Machine-learning estimates, not calculations

According to ML-predicted HSE06, calcium replacing a hafnium atom paired with a tungsten atom occupying a hafnium site in polar orthorhombic HfO2 (remark: shallow levels aren't counted) has a distance of the +2/0 level below the conduction band of 5.24 eV.